A fitted model's guesses for possibly hypothetical materials (not first-principles results):

Calculations on NaI (Cmcm) with ML-r²SCAN+rVV10 yield a bulk modulus of 17.0 GPa. With ML-r²SCAN with HSE06 band edges, we obtain for an oxygen-site vacancy in Hf3O12Sc4 (P-1) (in the growth that favours it most) (remark: further charges may be stable) a formation energy with Fermi level in mid gap of -1.12 eV. Calculations on As16Ga14MnSi (Cm) with ML-r²SCAN+rVV10 yield an electron effective mass of 0.104 m_e. Calculations on the interface of InAs with In0.25Ga0.75P0.125Sb0.875 grown on AlSb(001) with ML-HSE06 + spin-orbit coupling (remark: this method failed a lab check) yield an electron barrier from the first layer into the second of 0.67 eV. Calculations on amorphous Ge18S42La40 with ML-DFT-r2SCAN (remark: a learned potential made the glass) yield a static dielectric constant of 23.8. With ML-r²SCAN+rVV10, we obtain for CdHg3S4 (I-42m) a formation energy of -0.36 eV/atom. With ML-DFT-r2SCAN, we obtain for Au4PdPt (Amm2) a resistivity at 300 K of 4.7 μΩ cm. Calculations on R-3m KLaO2(0001) on P42/mnm MnO2(110) with ML-r²SCAN+rVV10 with HSE06 band edges yield a valence offset (film less substrate) of 0.94 eV. Calculations on AgCoO3 (P-1) with ML-r²SCAN+U yield an electron effective mass of 1.85 m_e. Calculations on substitutional carbon on the nitrogen site in alpha-Mg3N2 with ML-DFT-HSE06 (remark: further charges may be stable) yield a transition level above valence band (+1/0) of 0.84 eV. Calculations on a dilute Al solute in Sb (R-3m) with ML-r²SCAN+rVV10 yield a heat of solution from its element of 0.34 eV. With ML-DFT-HSE06, we obtain for CuO10Si4Zn (P4/ncc) an electronic permittivity of 2.51.